# Neural-network predictions for known or invented materials

Task: estimate the ML-r²SCAN+rVV10 shifted to the HSE06 gap result for Bi4Se5S (Cm).
Answer: coefficient of direct absorption for 589 nm light 24.6 per μm

Q: What does ML-r²SCAN shifted to the HSE06 gap give for SrEuZrTaO7 (Cmmm)?
A: The n(0) is 1.99.

Q: What does ML-r2SCAN meta-GGA give for HfTi2Rh4Sb4 (I-42m)?
A: The effective longitudinal optical phonon frequency is 29.4 meV.

Q: What does ML-HSE06 hybrid DFT give for YScBi2O6 (C2)?
A: The reflectivity below the band gap is 0.133.

Q: What does ML-r²SCAN with spin–orbit coupling give for LiZr2N3 (Immm)?
A: The valence-band spin splitting is 0.00 meV.

Q: What does ML-r²SCAN with spin–orbit coupling give for AgIO2F2 (Cmcm)?
A: The valence-band spin splitting is 0.00 meV.

Task: estimate the ML-r²SCAN with spin–orbit coupling result for CaIn2S4 (Imma).
Answer: CB spin-splitting coefficient α 0.0000 eV Å

Q: What does ML-r2SCAN meta-GGA give for PtZn2Al4 (R-3m)?
A: The energy of cohesion is 3.61 eV per atom.

Q: What does ML-r2SCAN meta-GGA give for Ca2IrCo3Si4 (P-4m2)?
A: The −ε1/ε2 at 633 nm is 0.13.

Task: estimate the ML-r²SCAN shifted to the HSE06 gap result for Nb2Mo3O14 (Pmn21).
Answer: birefringence Δn at 589 nm 0.073

Q: What does ML-r²SCAN+rVV10 shifted to the HSE06 gap give for AgZrS2Cl (P21/m)?
A: The theoretical maximum power conversion efficiency of a 0.5 μm thick solar cell from direct absorption is 16.7 %.

Task: estimate the ML-r2SCAN meta-GGA result for HgO (Pnma).
Answer: magnetic moment per atom 0.000 μB/atom